Surrogate-model predictions

fcc Cu (110) on cubic Rb<sub>2</sub>Se (110)
functional: surrogate r²SCAN+rVV10
remark: this method failed a lab check: work of separation
work of separation: 0.8 J/m²

tetragonal Mo<sub>3</sub>B<sub>2</sub> (100) on cubic TiRu (100)
functional: surrogate r²SCAN+rVV10
work of separation: 5.9 J/m²

Fd-3m LaMg2(111) on R-3m AgScO2(0001)
functional: surrogate r²SCAN+rVV10
remark: this method failed a lab check: work of separation
work of separation: 3.6 J/m²

cubic C (111) on hexagonal SrAgP (10-14)
functional: surrogate r²SCAN+rVV10
work of separation: 1.7 J/m²

P63/mmc CrSb(0001) on Fd-3m Bi2Ru2O7(111)
functional: surrogate r²SCAN+rVV10
work of separation: 2.9 J/m²

Pm-3m Sc3InN(110) on P63/mmc Ti3SiC2(10-12)
functional: surrogate r²SCAN+rVV10
work of separation: 2.4 J/m²

Li(110) on MoO2(100) (tugarinovite structure)
functional: surrogate r²SCAN+rVV10
remark: this method has passed no lab check, and failed one on pairs that react
work of separation: 2.4 J/m²

Au(001) on MoSi-ended Mo3Si(001) (A15 structure)
functional: surrogate r²SCAN+rVV10
remark: this method has passed no lab check, and failed one on pairs that react
work of separation: 2.9 J/m²

hexagonal Ta<sub>2</sub>AlC (0001) on rhombohedral Ti<sub>8</sub>C<sub>5</sub> (0001)
functional: surrogate r²SCAN+rVV10
work of separation: 6.3 J/m²

tetragonal CoPt (100) on monoclinic Pt<sub>3</sub>Si (10-1)
functional: surrogate r²SCAN+rVV10
work of separation: 3.7 J/m²

hexagonal YGa<sub>2</sub> (0001) on tetragonal Ta<sub>2</sub>Si (112)
functional: surrogate r²SCAN+rVV10
work of separation: 3 J/m²

TiN(001) on NiGe(011) (MnP structure)
functional: surrogate r²SCAN+rVV10
remark: this method has passed no lab check, and failed one on pairs that react
work of separation: 1.5 J/m²

tetragonal CoPt (101) on hexagonal MoTe<sub>2</sub> (0001)
functional: surrogate r²SCAN+rVV10
remark: this method failed a lab check: work of separation
work of separation: 1.2 J/m²

spinel Mg<sub>2</sub>GeO<sub>4</sub> (110) on rhombohedral Ba<sub>2</sub>BiSbO<sub>6</sub> (11-20)
functional: surrogate r²SCAN+rVV10
work of separation: 1.6 J/m²

cubic Laves phase YNi<sub>2</sub> (111) on trigonal ZrSe<sub>2</sub> (0001)
functional: surrogate r²SCAN+rVV10
remark: this method failed a lab check: work of separation
work of separation: 2 J/m²

hexagonal PbI<sub>2</sub> (0001) [4H polytype] on cubic AlAs (111)A
functional: surrogate r²SCAN+rVV10
work of separation: 0.5 J/m²